ML estimates for real and hypothetical materials (not simulated directly)

Se$_{7}$Zr in Im-3, No. 204; ML-HSE06; predicted band gap: 0.97 eV
Br$_{6}$Cs$_{2}$KU in P3, No. 143; ML-HSE06; predicted band gap: 2.98 eV